ML-r2SCAN predicts that monoclinic Ba$_4$Ga$_2$O (space group P2$_1$/m, monoclinic) has an interband ε2 (0.5 eV) of 28.6. ML-r²SCAN+rVV10 predicts that rhombohedral Sc$_8$GeTe$_4$Se$_3$ (space group R-3m, rhombohedral) has an interband ε2 (0.5 eV) of 23.3. ML-r2SCAN predicts that tetragonal ScMgPd$_4$Ga$_2$ (space group P4/mmm, tetragonal) has an interband ε2 (0.5 eV) of 51. ML-r²SCAN+rVV10 gives tetragonal Ga$_4$Cu$_{18}$Sn$_3$Bi$_2$ (space group I4/mmm, tetragonal) an interband ε2 (0.5 eV) of 131. ML-r2SCAN gives rhombohedral Ca$_2$SrZn$_3$ (space group R-3m, rhombohedral) an interband ε2 (0.5 eV) of 68. ML-r2SCAN predicts that rhombohedral CaLa$_2$Ru$_9$ (space group R-3m, rhombohedral) has an interband ε2 (0.5 eV) of 108. ML-r2SCAN gives hexagonal LiIn$_2$ (space group P6$_3$/mcm, hexagonal) an interband ε2 (0.5 eV) of 79. ML-r2SCAN gives Ni2PtSb4 (space group R-3m) an interband ε2 (0.5 eV) of 49. ML-r2SCAN predicts that trigonal Sr$_6$Ca$_9$Sc$_{15}$Nb$_5$Br$_{16}$N$_{24}$ (space group P-3m1, trigonal) has an interband ε2 (0.5 eV) of 7.6. ML-r2SCAN predicts that rhombohedral Sr$_5$SnZn$_2$ (space group R3m, rhombohedral) has an interband ε2 (0.5 eV) of 40.9. ML-r²SCAN+rVV10 gives monoclinic AuAg2Y6Te3 (space group C2/m) an interband ε2 (0.5 eV) of 46. ML-r2SCAN predicts that tetragonal Pr$_2$Rh$_5$InGa$_2$ (space group P4/mbm, tetragonal) has an interband ε2 (0.5 eV) of 51. ML-r²SCAN+rVV10 predicts that hexagonal Ba$_2$MgRu$_3$Sb$_4$ (space group P6$_3$mc, hexagonal) has an interband ε2 (0.5 eV) of 45.1. ML-r2SCAN predicts that orthorhombic ScIn$_2$Ag (space group Pmma, orthorhombic) has an interband ε2 (0.5 eV) of 55. ML-r2SCAN predicts that tetragonal SrAg$_8$O$_4$ (space group I4/mmm, tetragonal) has an interband ε2 (0.5 eV) of 6.2. ML-r2SCAN gives tetragonal YHf$_2$Si$_2$C (space group P4/mmm, tetragonal) an interband ε2 (0.5 eV) of 34.0. ML-r2SCAN gives rhombohedral Sr$_3$Ac$_7$Ge$_2$ (space group R-3m, rhombohedral) an interband ε2 (0.5 eV) of 58. ML-r2SCAN predicts that Mo9Ge (space group P2/m) has an interband ε2 (0.5 eV) of 100. ML-r2SCAN gives orthorhombic YAg$_6$Sn$_6$ (space group Immm, orthorhombic) an interband ε2 (0.5 eV) of 101. ML-r2SCAN gives Sc2Pt3Ni4 (space group C2/m) an interband ε2 (0.5 eV) of 78. ML-r2SCAN predicts that rhombohedral Nb$_3$Mo$_4$ (space group R-3, rhombohedral) has an interband ε2 (0.5 eV) of 44.8. ML-r²SCAN+rVV10 predicts that rhombohedral ScGa$_2$S$_4$ (space group R-3m, rhombohedral) has an interband ε2 (0.5 eV) of 2.34. ML-r2SCAN predicts that orthorhombic Co$_7$Pt (space group Fmm2, orthorhombic) has an interband ε2 (0.5 eV) of 79. ML-r2SCAN gives monoclinic Ba$_4$N$_2$I (space group P2$_1$/c, monoclinic) an interband ε2 (0.5 eV) of 4.7.